These calculated values have been blurred a little, so none is exact

Calculations on a complex of substitutional Al on the Ti sublattice and Y at a Ti site in anatase (TiO2) with approximate HSE06 yield a E_B (neutral) of 0.95 eV.